A fitted model's guesses for materials that may not exist (not calculations).

When the (010) surface of Cu2GeS3 [Imm2] is calculated with ML-DFT (r2SCAN), the work function is 4.80 eV.

We ran ML-r2SCAN+rVV10 on Cu₂O₁₄Sb₂Ti₅(001) surface [Cm, No. 8] and found that its ionization potential is 5.23 eV.

When Ni (111) on a corundum-type In₂O₃ (0001) substrate is calculated with ML-r2SCAN+rVV10 with HSE06 band edges, the electron barrier is -0.13 eV.

When NaLaBe2H8 [Pm] is calculated with ML-DFT (r2SCAN), the hole mass is 1.76 m_e.

We ran ML-DFT (r2SCAN) on AsLaPd₂Sn [P4/nmm, No. 129] and found that its plasma frequency is 4.20 eV.

We ran ML-r2SCAN+rVV10 on the TaN (110)/1L ZrSe₃ junction and found that its unrelaxed work of separation is 3.84 J/m².

When antisite Ge on the Mg sublattice in olivine-type GeMg₂S₄ is calculated with ML-r2SCAN with HSE06 band edges (remark: further charges may be stable), the transition level above valence band (+1/0) is 1.31 eV.

When the NaSbO₃/KₓAg₁₋ₓTaO₃ (x = 0.5) heterojunction, coherently strained to (001)-oriented SrTiO₃ is calculated with an ML model of a dielectric-dependent hybrid + spin-orbit coupling (remark: this method failed a lab check), the electron barrier from the first layer into the second is 1.18 eV.

We ran ML-r2SCAN+rVV10 with HSE06 band edges on Mg₂Sn (111) (Fm3̄m) on a RbLaO₂ (101̄4) (R3̄m) substrate and found that its valence offset (film less substrate) is 3.76 eV.

We ran ML-r2SCAN+rVV10 on a stack of two PdS₂ monolayers (remark: this method failed a lab check) and found that its work of separation is 0.400 J/m².

We ran ML-r2SCAN+rVV10 with HSE06 band edges on Al at the Mg position in K₆MgTe₄ [P6₃mc, No. 186] (at the allowed chemical potentials that minimize its formation energy) (remark: further charges may be stable) and found that its formation energy with Fermi level in mid gap is -0.09 eV.

We ran ML-DFT (r2SCAN) on the (210) face of HfSe₂ (hafnium diselenide) [Pa3̄, No. 205] and found that its adsorption energy of CO by r2SCAN is -0.91 eV.

We ran ML-DFT (r2SCAN) on LaTe/BP (001) and found that its interface energy is 0.65 J/m².

When SnO₂ (100) (P4₂/mnm) on a NaO (101̄0) (P6̄2m) substrate is calculated with ML-r2SCAN+rVV10 with HSE06 band edges, the valence offset (film less substrate) is -1.27 eV.

When AsPtSr [P4/nmm, No. 129] is calculated with ML-r2SCAN+rVV10, the estimated band gap is 0.00 eV.

We ran ML-r2SCAN+U on AsCuLiO₄(100) surface [P1̄, No. 2] and found that its surface energy is 0.51 J/m².

When BBe₉Co₂ [R3m, No. 160] is calculated with ML-DFT (r2SCAN), the estimated band gap is 0.00 eV.

When HfSiO₄ with a Ta₃Sr metal gate is calculated with ML-DFT (r2SCAN) (remark: a learned potential made the glass; this method failed a lab check), the effective work function is 3.65 eV.

We ran ML-r2SCAN+rVV10 with HSE06 band edges on monolayer PtSe2 on Co(0001) (remark: this method failed a lab check) and found that its electron barrier is 1.05 eV.

We ran ML-RPBE on the (110) surface of NiPdGe2 [Pmc21] and found that its adsorption energy of H by RPBE is -0.04 eV.

We ran ML-r2SCAN+rVV10 on MgS (100) (Fm3̄m)/SrO (100) (Fm3̄m) (remark: this method failed a lab check) and found that its work of separation is 0.56 J/m².

When Cu3FeRh4O9 [I-42d] is calculated with ML-r2SCAN+U, the mean electron effective mass is 4.5 electron masses.

We ran ML-r2SCAN+rVV10 with HSE06 band edges on C2/m Ni3Sn4(001) on C2221 Y3TaO7(010) (remark: this method failed a lab check) and found that its electron barrier is 1.76 eV.

When BeP₂S₆Zn [P3̄1c, No. 163] is calculated with ML-HSE06+D3, the estimated band gap is 3.26 eV.